ML estimates for materials that may not exist (not calculations).

When tetragonal YSi₂(001) on an orthorhombic Ca₂SnO₄(010) substrate, lattice match 4 is calculated with ML-r²SCAN+rVV10 with HSE06 band edges (remark: this method failed a lab check), the Schottky barrier Φn is 0.79 eV. When trigonal Co₂AlSi₂(0001) on an orthorhombic Si₂N₂O(100) substrate, lattice match 2 is calculated with ML-r²SCAN+rVV10 with HSE06 band edges (remark: this method failed a lab check), the Schottky barrier Φn is 3.90 eV. When tetragonal TaO₂(100) on a monoclinic AlNbO₄(001) substrate is calculated with ML-r²SCAN+rVV10 with HSE06 band edges (remark: this method failed a lab check), the Schottky barrier Φn is 0.53 eV. When tetragonal Sn(100) on a cubic CaF₂(110) substrate is calculated with ML-r²SCAN+rVV10 with HSE06 band edges (remark: this method failed a lab check), the Schottky barrier Φn is 3.89 eV. When cubic TiIr₃(100) on an orthorhombic Cs₂S₃(110) substrate is calculated with ML-r²SCAN+rVV10 with HSE06 band edges (remark: this method failed a lab check), the Schottky barrier Φn is 1.96 eV. We ran ML-r²SCAN+rVV10 with HSE06 band edges on Fm-3m Pd(100) on Fm-3m ThO2(111) (remark: this method failed a lab check) and found that its Schottky barrier Φn is 3.14 eV. When cubic PdSb₂(100) on an orthorhombic YF₃(010) substrate is calculated with ML-r²SCAN+rVV10 with HSE06 band edges (remark: this method failed a lab check), the Schottky barrier Φn is 4.25 eV. When hexagonal Pd₂Si(0001) on a cubic Li₂O(111) substrate, lattice match 2 is calculated with ML-r²SCAN+rVV10 with HSE06 band edges (remark: this method failed a lab check), the Schottky barrier Φn is 4.17 eV. When Pm-3m ZrIr3(110) on R-3c GaBO3(10-11) is calculated with ML-r²SCAN+rVV10 with HSE06 band edges (remark: this method failed a lab check), the Schottky barrier Φn is 2.16 eV. When Fm-3m Co2MnGe(100) on C2/c ZnSiO3(100) is calculated with ML-r²SCAN+rVV10 with HSE06 band edges (remark: this method failed a lab check), the Schottky barrier Φn is 1.57 eV. When cubic LaSb(100) on a tetragonal ZnF₂(110) substrate, lattice match 3 is calculated with ML-r²SCAN+rVV10 with HSE06 band edges (remark: this method failed a lab check), the Schottky barrier Φn is 0.74 eV. We ran ML-r²SCAN+rVV10 with HSE06 band edges on tetragonal Mn₂Au(110) on a monoclinic BiSe₂(100) substrate (remark: this method failed a lab check) and found that its Schottky barrier Φn is 0.47 eV.